Y₃AsTe₃ [P2₁/m] / ML-r2SCAN+rVV10 / free-carrier plasma frequency: 0.84 eV
Cr₂RhAg [P4/mmm] / ML-r2SCAN / free-carrier plasma frequency: 4.12 eV
CrMnAl₂ [P4mm] / ML-r2SCAN / free-carrier plasma frequency: 2.86 eV
Pd₂PtAl₃ [P4/mmm] / ML-r2SCAN / free-carrier plasma frequency: 7.41 eV
SPt₄Ga₄ [I4/mmm] / ML-r2SCAN / free-carrier plasma frequency: 4.93 eV
TlNb4Se5F [P4/mmm] / ML-r2SCAN, from the Fermi surface / average unscreened plasma frequency: 2.33 eV
Mg4AgPdRh2 [I4/mmm] / ML-r2SCAN / free-carrier plasma frequency: 5.27 eV
AcSrGa₂Si₂ [P-3m1] / ML-r2SCAN / free-carrier plasma frequency: 3.78 eV
SrMgIn₂Ga₂ [P-3m1] / ML-r2SCAN / free-carrier plasma frequency: 5.77 eV
Sr13Ca4ZrRh2 [C2/c] / ML-r2SCAN / free-carrier plasma frequency: 1.50 eV
Sc₇Fe₉Si₇S₁₁ [Pm] / ML-r2SCAN / free-carrier plasma frequency: 1.03 eV
CaSn₂Ir₃PdPt₂ [P222₁] / ML-r2SCAN / free-carrier plasma frequency: 2.93 eV
GaRh9Ir2 [P4/mmm] / ML-r2SCAN / free-carrier plasma frequency: 5.16 eV
Zr₂NiSc₃Si₄ [P-4m2] / ML-r2SCAN / free-carrier plasma frequency: 2.47 eV
Fe₂AgBi [P4/mmm] / ML-r2SCAN+rVV10 / free-carrier plasma frequency: 4.81 eV
Ba3Pa2PuAs6 [C2/m] / ML-r2SCAN+rVV10 / free-carrier plasma frequency: 1.09 eV